These calculated values have been blurred a little, so none is exact

monoclinic hafnium oxide, pair made of oxygen-site nitrogen and an interstitial lithium atom; approximate DFT-HSE06 (remark: N_O–Li_i(+5) may not be converged); binding energy (positive if they attract) (N_O(+4) + Li_i(+1) → N_O–Li_i(+5)): -0.2 eV